# Properties predicted by machine learning (not first-principles results)

* Zn<sub>3</sub>CaF<sub>8</sub> in Cm: ML-r2SCAN meta-GGA frequency of the strongest IR mode 363 cm^-1
* Ca<sub>4</sub>As<sub>2</sub>O in I4/mmm: ML-r²SCAN+rVV10 and r²SCAN frequency of the strongest IR mode 384 cm^-1
* VLiSe<sub>2</sub>O<sub>7</sub> in P2<sub>1</sub>: ML-r²SCAN+U and HSE06 frequency of the strongest IR mode 668 cm^-1
* AlInSb<sub>4</sub>S<sub>8</sub> in F-43m: ML-r²SCAN and PBEsol+U frequency of the strongest IR mode 224 cm^-1